Within ML-r²SCAN, Co91B5Ta4 glass (remark: a learned potential made the glass; the modulus is about 15% above a fully relaxed glass's) is found to have a Young modulus of 162 GPa.
A neutral oxygen vacancy defect in Cu3NiO6 (space group P2_1/c) (under oxygen-rich conditions) was studied in ML-r²SCAN, where its E_f equals 0.78 eV.
the GaAs–a-Al2Ge2O5 interface was studied in ML-r2SCAN with hybrid band edges (remark: a learned potential made the glass; this method failed a lab check), where its CBO (barrier for electrons) equals 1.33 eV.
Within ML-r2SCAN with hybrid band edges, amorphous Zr0.9Er0.1O1.95 on GaN (remark: a learned potential made the glass; this method failed a lab check; 4f levels left out) is found to have a CBO (barrier for electrons) of 1.33 eV.